Calculated results with some random noise added

α-GaN, Si–F defect pair (Si_Ga–Fᵢ) by approximate HSE06 (remark: F_i can rearrange into a lower defect) -> binding energy (positive if they attract) (between neutral defects) 3.14 eV